Surrogate-model predictions

1. P63/mcm Hf5Al3N(10-11) on P63/mmc Zr2InN(10-10): ML-predicted r²SCAN+rVV10 separation work 1.9 J/m²
2. Co2MnGa (110) on BaZnO2 (01-12): ML-predicted r²SCAN+rVV10 (remark: this method failed a lab check: work of separation) separation work 1.8 J/m²
3. Fe (110)/MoO2 (010): ML-predicted r²SCAN+rVV10 (remark: this method has passed no lab check, and failed one on pairs that react) ideal work of separation (W_sep) 2.4 J/m²
4. Pm-3m LaPb3(100) on I41/amd CaCrO4(110): ML-predicted r²SCAN+rVV10 (remark: this method failed a lab check: work of separation) separation work 1.2 J/m²
5. Ni2Ge (001) on ZnSnF6 (01-12): ML-predicted r²SCAN+rVV10 (remark: this method failed a lab check: work of separation) separation work 0.7 J/m²
6. ZnAl2O4 (100) on Cu2ZnSnSe4 (001): ML-predicted r²SCAN+rVV10 separation work 1.3 J/m²
7. P63/mcm Zr5Al3C(10-10) on Fm-3m Ag(110): ML-predicted r²SCAN+rVV10 separation work 2.5 J/m²
8. Mo2GaC (0001) on CuMnAs (100): ML-predicted r²SCAN+rVV10 separation work 3.8 J/m²
9. P6222 NbSi2(0001) on Pnma SrCaGe(001): ML-predicted r²SCAN+rVV10 (remark: this method failed a lab check: work of separation) separation work 1.6 J/m²
10. Os (0001)/La-terminated La2SiO5 (010): ML-predicted r²SCAN+rVV10 (remark: this method failed a lab check: a work of adhesion's change between two substrates) ideal work of separation (W_sep) 1.1 J/m²
11. Ba2ZnAs2 (010) on BaS3 (001): ML-predicted r²SCAN+rVV10 separation work 0.9 J/m²
12. Pt (111)/Sr-terminated SrHfO3 (010): ML-predicted r²SCAN+rVV10 (remark: this method failed a lab check: a work of adhesion's change between two substrates) ideal work of separation (W_sep) 1.2 J/m²